Every entry in this file is a machine-learned estimate of what the listed functional would return, not a calculated or measured result. Some random noise has been added.

For one Mn atom in an interstitial position in the interfacial region of ErAs/Si(001) (remark: an idealized interface), the surrogate r2SCAN meta-GGA interface segregation energy (referenced to the dopant inside the semiconductor, negative if the best interface site attracts it) is -1.8 eV.
Checked the surrogate r2SCAN meta-GGA segregation energy (negative when the best interface site is more stable than a site inside the semiconductor) for substitutional Zn at an interface site in the VRh (relaxed from COD 1523175)/Si(001) stack (remark: an idealized interface) and got -2.3 eV.
In the case of B substituting for Si at the junction of Y$_2$In and Si(111) (remark: an idealized interface), the interfacial dopant segregation energy from surrogate r2SCAN meta-GGA is -1.3 eV.
Surrogate r2SCAN meta-GGA puts the energy of segregation (dopant at the optimal interface site minus dopant in the semiconductor) for the Cu interstitial placed at the Zr$_5$Ge$_3$-on-Ge(110) interface (remark: an idealized interface) at -2.0 eV.
According to surrogate r2SCAN meta-GGA, the segregation energy (energy change on moving the dopant from inside the semiconductor to its most stable interface site) for the a-SiO$_{1.22}$N$_{0.52}$/Si(001) heterointerface hosting a single Pd interstitial (remark: an idealized interface; a learned potential made the glass) equals about -0.4 eV.
Note on a substitutional Al atom at the plane of contact between Cr and Ge(001) (remark: an idealized interface): segregation energy per dopant atom with surrogate r2SCAN meta-GGA is about -0.6 eV.
For the bulk-to-interface segregation energy of Mg on a host lattice site located at the Si(111)/V$_4$As$_3$ boundary (remark: an idealized interface), surrogate r2SCAN meta-GGA yields -2.2 eV.
The segregation energy for Ga at a site normally held by Si in the interfacial region of NbSi$_2$/SiGe(001) (remark: an idealized interface), according to surrogate r2SCAN meta-GGA, is about -0.9 eV.
